# ML estimates (not simulated directly)

Calculations on interstitial H in Ca2AlFe3O8 in I-43m (in the growth that favours it most) with ML-r²SCAN with HSE06 band edges (remark: further charges may be stable) yield a formation energy (E_F = E_g/2) of 0.68 eV.
Calculations on an antimony atom occupying a tin lattice site in stannite-type Cu2HgSnS4 (defect formation energy minimized over growth conditions) with ML-r²SCAN with HSE06 band edges (remark: further charges may be stable) yield a formation energy (E_F = E_g/2) of 0.60 eV.
Calculations on an iron-site vacancy in Sr25La2Fe2O34 in P2_1/c (defect formation energy minimized over growth conditions) with ML-r²SCAN with HSE06 band edges (remark: further charges may be stable) yield a formation energy (E_F = E_g/2) of 3.16 eV.
With ML-r²SCAN with HSE06 band edges, we obtain for an arsenic atom occupying a selenium lattice site in dialuminum triselenide (Al2Se3) in Cc (defect formation energy minimized over growth conditions) (remark: further charges may be stable) a formation energy (E_F = E_g/2) of 0.52 eV.
With ML-r²SCAN with HSE06 band edges, we obtain for a selenium-site vacancy in CuBe2AlSe4 in I-42m (defect formation energy minimized over growth conditions) (remark: further charges may be stable) a formation energy (E_F = E_g/2) of 2.97 eV.
Calculations on N on O's site in Bi2S6O21 in P-1 (in the growth that favours it most) with ML-r²SCAN+rVV10 with HSE06 band edges (remark: further charges may be stable) yield a formation energy (E_F = E_g/2) of 2.13 eV.
With ML-r²SCAN+rVV10 with HSE06 band edges, we obtain for K on Ag's site in K2AgSbS4 in Pnn2 (in the growth that favours it most) (remark: further charges may be stable) a formation energy (E_F = E_g/2) of 0.69 eV.
Calculations on N on C's site in C9H10N2 in P21 (in the growth that favours it most) with ML-r²SCAN with HSE06 band edges (remark: further charges may be stable) yield a formation energy (E_F = E_g/2) of 1.38 eV.